cobalt-iron-tantalum-boron glass (38 at.% Co, 36 at.% Fe, 18 at.% Ta and 8 at.% B) by ML-DFT-r2SCAN (remark: a learned potential made the glass) => density 10.47 g/cm³